Machine-learning estimates, not calculations

With ML-predicted r²SCAN+rVV10, we obtain for the antimony(0001)/neodymium oxide (0001) interface (remark: this method failed a lab check: work of separation) a work of separation of 0.3 J/m².

Calculations on sodium(110) on a tantalum monoboride (101) substrate with ML-predicted r²SCAN+rVV10 (remark: this method has passed no lab check, and failed one on pairs that react) yield a work of separation of 1.4 J/m².

With ML-predicted r²SCAN+rVV10, we obtain for the ruthenium(0001)/Ca₃PN(100) interface (remark: this method failed a lab check: work of separation) a work of separation of 2 J/m².

Calculations on CuZn(110) on a calcium molybdate (001) substrate with ML-predicted r²SCAN+rVV10 (remark: this method failed a lab check: a work of adhesion's change between two substrates) yield a work of separation of 0.5 J/m².

With ML-predicted r²SCAN+rVV10, we obtain for the niobium diarsenide (20-1)/Ga₃PO₇(11-20) interface (remark: this method failed a lab check: work of separation) a work of separation of 1.6 J/m².

With ML-predicted r²SCAN+rVV10, we obtain for the Ba₃P₁₄(010)/magnesium germanium nitride (100) interface a work of separation of 1 J/m².

With ML-predicted r²SCAN+rVV10, we obtain for gallium(010) on a Sn-ended titanium tin carbide (0001) substrate (remark: this method has passed no lab check, and failed one on pairs that react) a work of separation of 1.7 J/m².

With ML-predicted r²SCAN+rVV10, we obtain for the ruthenium(10-10)/titanium disilicide (111) (Fddd) interface a work of separation of 4.7 J/m².